sinoite (disilicon dinitride oxide), O vacancy (VO) | ML-DD-RSH-CAM (remark: further charges may be stable) | (0/1-) defect level above the top of the valence band: 7.05 eV
Ba2GeTe2S2 in P21/m, N on S's site | ML-hybrid DFT (HSE06) (remark: further charges may be stable) | (0/1-) defect level above the top of the valence band: 0.51 eV